A neutral vacant carbon site in molybdenum rhenium carbide (Mo3ReC4) (space group P-6m2, #187) (C-rich) was studied in ML-DFT-r2SCAN, where its defect formation energy equals 1.8 eV.
Within ML-DFT-r2SCAN, a neutral S vacancy in TlSbS2 (space group C2/c) (S-rich) is found to have a defect formation energy of 1.5 eV.
Within ML-DFT-r2SCAN, a neutral vacant aluminum site in manganese aluminum silicide (MnAlSi) (space group Pnma, #62) (Al-rich) is found to have a defect formation energy of 2.2 eV.
A neutral N vacancy in C13H8CuN7S (space group P21/m) (N-rich) was studied in ML-DFT-r2SCAN, where its defect formation energy equals 1.3 eV.
Within ML-DFT-r2SCAN, a neutral vacant iridium site in Ti2Mo7Ir10 intermetallic (space group I4/mmm, #139) (Ir-rich) is found to have a defect formation energy of 2.8 eV.
A neutral vacant nitrogen site in Hf3Ta9TiNb3N24 (space group Cmc21, #36) (N-rich) was studied in ML-DFT-r2SCAN, where its defect formation energy equals 1.6 eV.
Within ML-DFT-r2SCAN, a neutral vacant scandium site in ScTa3Ga8Pt4 intermetallic (space group Cmcm, #63) (Sc-rich) is found to have a defect formation energy of 2.8 eV.
Within ML-DFT-r2SCAN, a neutral U vacancy in RbUO2(BrO3)3 (space group P1) (U-rich) is found to have a defect formation energy of 14.0 eV.
A neutral C vacancy in Sn5C (space group P2/m) (C-rich) was studied in ML-DFT-r2SCAN, where its defect formation energy equals 1.4 eV.
A neutral vacant aluminum site in Ca3NiAl3Sn2 intermetallic (space group P-62m, #189) (Al-rich) was studied in ML-DFT-r2SCAN, where its defect formation energy equals 1.5 eV.
Within ML-DFT-r2SCAN, a neutral vacant lanthanum site in lanthanum rhodium phosphide (LaRh2P) (space group Cmcm, #63) (La-rich) is found to have a defect formation energy of 4.6 eV.
A neutral vacant oxygen site in Ba3SrSi2O8 (space group P-3m1, #164) (O-rich) was studied in ML-DFT-r2SCAN, where its defect formation energy equals 6.0 eV.
Within ML-DFT-r2SCAN, a neutral vacant oxygen site in Sr3La2RuRh2O11 (space group I4mm, #107) (O-rich) is found to have a defect formation energy of 3.4 eV.
A neutral vacant titanium site in La3BTiS7 (space group P63, #173) (Ti-rich) was studied in ML-DFT-r2SCAN, where its defect formation energy equals 2.3 eV.
Within ML-DFT-r2SCAN, a neutral vacant antimony site in ordered Ga0.75Al0.25Sb (space group I-42m, #121) (Sb-rich) is found to have a defect formation energy of 3.4 eV.
A neutral Te vacancy in Y7Ni2Te2 (space group R-3) (Te-rich) was studied in ML-DFT-r2SCAN, where its defect formation energy equals 4.1 eV.
Within ML-DFT-r2SCAN, a neutral vacant phosphorus site in K4CoP2S8 (space group P-1, #2) (P-rich) is found to have a defect formation energy of 3.0 eV.
A neutral S vacancy in AlW4S8 (space group F-43m) (S-rich) was studied in ML-DFT-r2SCAN, where its defect formation energy equals 3.7 eV.
Within ML-DFT-r2SCAN, a neutral Ho vacancy in HoAl2Si2Os3 (space group P422) (Ho-rich) is found to have a defect formation energy of 4.5 eV.
A neutral vacant nitrogen site in C18H4N2O4 (space group P21/c, #14) (N-rich) was studied in ML-DFT-r2SCAN, where its defect formation energy equals 2.0 eV.
A neutral S vacancy in KBa4AuS4 (space group I4/mmm) (S-rich) was studied in ML-DFT-r2SCAN, where its defect formation energy equals 4.8 eV.
A neutral vacant arsenic site in aluminum indium gallium arsenide (Al3In2GaAs6) (space group P1, #1) (As-rich) was studied in ML-r2SCAN+rVV10, where its defect formation energy equals 3.4 eV.
A neutral vacant iridium site in lanthanum magnesium iridium oxide (La2MgIrO6) (space group R-3, #148) (Ir-rich) was studied in ML-r2SCAN+U, where its defect formation energy equals 2.7 eV.
Within ML-DFT-r2SCAN, a neutral vacant tin site in rhodium tin antimonide (Rh2SnSb2) (space group P63/mmc, #194) (Sn-rich) is found to have a defect formation energy of 2.1 eV.
A neutral vacant tin site in Ba19Sr4Mg3In2Sn3 (space group P-1, #2) (Sn-rich) was studied in ML-DFT-r2SCAN, where its defect formation energy equals 2.4 eV.
A neutral vacant sulfur site in zirconium sulfide (ZrS3) (space group Cmcm, #63) (S-rich) was studied in ML-r2SCAN+rVV10, where its defect formation energy equals 0.8 eV.
Within ML-DFT-r2SCAN, a neutral vacant holmium site in Ho2In2IrRu intermetallic (space group P63/mcm, #193) (Ho-rich) is found to have a defect formation energy of 3.5 eV.
Within ML-DFT-r2SCAN, a neutral vacant arsenic site in Au3AsS4 (space group Pmn21, #31) (As-rich) is found to have a defect formation energy of 1.9 eV.
Within ML-DFT-r2SCAN, a neutral vacant tellurium site in thorium molybdenum telluride (ThMo6Te8) (space group R-3, #148) (Te-rich) is found to have a defect formation energy of 2.8 eV.
A neutral V vacancy in PaTi4V2O3 (space group P-6) (V-rich) was studied in ML-DFT-r2SCAN, where its defect formation energy equals 1.7 eV.
A neutral vacant oxygen site in ZnCaSb2O7 (space group P21/c, #14) (O-rich) was studied in ML-r2SCAN+U, where its defect formation energy equals 3.1 eV.
A neutral vacant calcium site in Sc2CaAu2Mg4 intermetallic (space group C2/m, #12) (Ca-rich) was studied in ML-DFT-r2SCAN, where its defect formation energy equals 2.0 eV.